{"compound": "HfZrAl2Rh2", "space_group": "Pnma, no. 62", "method": "ML-DFT (r2SCAN)", "absorption cross section per particle volume (C_abs/V) for a small sphere immersed in water, 700 to 1350 nm [μm²/μm³]": 5.34}
{"compound": "ScAsS4", "space_group": "P-1", "method": "ML-r²SCAN+rVV10 shifted to the HSE06 gap", "long-wavelength birefringence": 0.228}